Note: every value here is a machine-learned estimate of the named method's result; none was calculated or measured. Some random noise has been added.

In this work, the bulk-to-interface transfer energy (dopant energy at the best interface site minus that in the semiconductor) for an interstitial Mo atom placed at the Fe3Si (D03)-on-SiGe(110) interface (remark: an idealized interface) at the ML-r2SCAN level is -2.5 eV.
The predicted defect-pair binding energy (all species neutral, positive for attraction) for the first-neighbour pair formed by a single S interstitial and an extra vanadium atom between lattice sites in La2O3, using ML-HSE06, is about 4.8 eV.
For the solute segregation energy (energy with the dopant at its preferred interface site less that with it in the semiconductor) for a single Ti interstitial at the buried interface of amorphous Ga2O3-covered Si(001) (remark: an idealized interface; a learned potential made the glass), the ML-r2SCAN value is about -1.79 eV.
The defect-pair binding energy for a vacant O site as a nearest neighbour of P occupying one Mg site in rock-salt MgO (remark: all defects neutral), according to ML-HSE06, is about 2.9 eV.
Note on the Zn interstitial as a nearest neighbour of an interstitial H atom in SiGe (F-43m): association energy (energy released on pairing, with all species neutral) with ML-HSE06 is 1.5 eV.
